LiZn7 (space group Immm) | ML-DFT (r2SCAN) | energy width ΔE of the hyperbolic window 0.000 eV
Ti5NiSn2 (space group I4/mcm) | ML-DFT (r2SCAN) | energy width ΔE of the hyperbolic window 0.000 eV
Mn2Al6Fe3Co3 (space group P21212) | ML-DFT (r2SCAN) | energy width ΔE of the hyperbolic window 0.000 eV
BaZnAuGa2 (space group P4/nmm) | ML-DFT (r2SCAN) | energy width ΔE of the hyperbolic window 0.000 eV
BaScCu2Ga4 (space group R-3m) | ML-DFT (r2SCAN) | energy width ΔE of the hyperbolic window 0.000 eV
Zr2GeN (space group P63/mmc) | ML-DFT (r2SCAN) | energy width ΔE of the hyperbolic window 0.000 eV
Ti2C (space group Pnma) | ML-DFT (r2SCAN) | energy width ΔE of the hyperbolic window 0.000 eV
Y15Al15Pt3Au2 (space group C2/m) | ML-DFT (r2SCAN) | energy width ΔE of the hyperbolic window 0.000 eV